Estimated by a model fitted to DFT

Crystal; Case; Theory; Remark; -1/-3 thermodynamic level (from VBM) [eV]
monoclinic HfO2; 1NN complex of Y substituting for Hf with Be at a site normally held by Hf; ML-predicted HSE06; shallow levels aren't counted; 1.92